Estimated by a model fitted to DFT

Task: estimate the surrogate HSE06 result for Ga on Al's site next to Re on Al's site in θ-Al2O3 in C2/m.
Answer: E_bind for Ga_Al (q = 0) + Re_Al (q = -1) -> (Ga_Al–Re_Al) (q = -1) (energy released on pairing) 0.05 eV

Q: What does estimated HSE06 give for the carbon–vacancy pair moving on the nitrogen sublattice in Si3N4 in P63/m (β-phase, charge state +2)?
A: The migration barrier is 4.06 eV.

Task: estimate the ML-estimated HSE06 result for a pair made of gallium replacing silicon and scandium replacing carbon in 3C-SiC in F-43m.
Answer: E_bind for Ga_Si (q = -1) + Sc_C (q = 0) -> (Ga_Si–Sc_C) (q = -1) (energy released on pairing) 0.47 eV

Q: What does surrogate HSE06 give for W on Hf's site next to interstitial Cu in monoclinic HfO2 in P21/c (remark: shallow levels aren't counted)?
A: The transition level ε(+1/0) measured from the VBM is 4.42 eV.

Task: estimate the ML-predicted r2SCAN result for the ruthenium–vacancy pair moving on the carbon sublattice in C in Fd-3m (diamond-cubic, charge state +1).
Answer: migration barrier 8.75 eV

Task: estimate the surrogate HSE06 result for a pair made of carbon replacing gallium and fluorine replacing antimony in GaSb (remark: shallow levels aren't counted).
Answer: transition level ε(+1/0) measured from the VBM 0.5 eV

Q: What does surrogate r2SCAN give for the tungsten–vacancy pair moving on the zinc sublattice in ZnS in F-43m (zinc-blende, charge state -2)?
A: The migration barrier is 1.86 eV.

Task: estimate the ML-estimated HSE06 result for a pair made of copper replacing germanium and nickel replacing germanium in rutile GeO2 in P42/mnm.
Answer: E_bind for Cu_Ge (q = -2) + Ni_Ge (q = -1) -> (Cu_Ge–Ni_Ge) (q = -3) (energy released on pairing) 0.02 eV

Task: estimate the ML-predicted HSE06 result for a pair made of oxygen on the zirconium site and silicon replacing zirconium in monoclinic ZrO2 in P21/c.
Answer: E_bind for O_Zr (q = 0) + Si_Zr (q = 0) -> (O_Zr–Si_Zr) (q = 0) (energy released on pairing) 0.9 eV

Task: estimate the ML-predicted HSE06 result for a pair made of indium replacing gallium and carbon at an interstitial site in beta-Ga2O3 in C2/m (remark: shallow levels aren't counted).
Answer: transition level ε(+2/+1) measured from the VBM 2.34 eV

Q: What does ML-predicted r2SCAN give for diffusion of interstitial chromium in SiO2 in P3221 (α-quartz, charge state +1)?
A: The migration barrier is 0.36 eV.

Task: estimate the surrogate HSE06 result for a pair made of iodine replacing oxygen and nickel at an interstitial site in rutile SnO2 (remark: shallow levels aren't counted).
Answer: transition level ε(+2/+1) measured down from the CBM 0.78 eV

Q: What does surrogate HSE06 give for a pair made of arsenic replacing oxygen and zinc replacing indium in bixbyite In2O3 (remark: shallow levels aren't counted)?
A: The transition level ε(0/-1) measured from the VBM is 2.48 eV.

Q: What does estimated HSE06 give for a pair made of iron replacing tin and hafnium replacing tin in alpha-SnO in P4/nmm?
A: The E_bind for EF at midgap (energy released on pairing) is 0.12 eV.

Q: What does surrogate HSE06 give for Ga on Al's site next to Zn on Al's site in rhombohedral LaAlO3 in R-3c?
A: The E_bind for Ga_Al (q = 0) + Zn_Al (q = -1) -> (Ga_Al–Zn_Al) (q = -1) (energy released on pairing) is 0.03 eV.

Task: estimate the ML-estimated HSE06 result for a pair made of aluminum replacing silicon and manganese replacing silicon in hafnon (HfSiO4) (remark: shallow levels aren't counted).
Answer: transition level ε(0/-1) measured down from the CBM 5.05 eV

Task: estimate the estimated HSE06 result for a pair made of carbon replacing oxygen and fluorine at an interstitial site in bromellite (BeO) (remark: shallow levels aren't counted).
Answer: transition level ε(0/-1) measured from the VBM 4.14 eV

Q: What does surrogate HSE06 give for a pair made of gallium replacing fluorine and nitrogen at an interstitial site in fluorite CaF2?
A: The E_bind for Ga_F (q = -1) + N_i (q = -1) -> (Ga_F–N_i) (q = -2) (energy released on pairing) is 0.05 eV.

Q: What does surrogate HSE06 give for a pair made of a missing oxygen atom and carbon at an interstitial site in MgO?
A: The E_bind for v_O (q = 0) + C_i (q = 0) -> (v_O–C_i) (q = 0) (energy released on pairing) is 2.47 eV.

Q: What does ML-HSE06 give for a pair made of antimony replacing gallium and hydrogen at an interstitial site in GaAs (remark: shallow levels aren't counted)?
A: The transition level ε(+3/+1) measured from the VBM is 0.01 eV.

Q: What does estimated HSE06 give for a pair made of niobium replacing aluminum and yttrium replacing aluminum in AlN?
A: The E_bind for EF at midgap (energy released on pairing) is 0.15 eV.

Task: estimate the ML-HSE06 result for C on S's site next to Li on Mo's site in 2H-MoS2 in P63/mmc.
Answer: E_bind for EF at the VBM (energy released on pairing) 1.93 eV

Q: What does estimated HSE06 give for a pair made of niobium replacing tungsten and lithium at an interstitial site in 2H-WSe2 in P63/mmc?
A: The E_bind for Nb_W (q = -1) + Li_i (q = +1) -> (Nb_W–Li_i) (q = 0) (energy released on pairing) is 0.4 eV.

Q: What does ML-predicted HSE06 give for a pair made of chlorine replacing selenium and lanthanum replacing zinc in ZnSe?
A: The E_bind for neutral defects (energy released on pairing) is 0.2 eV.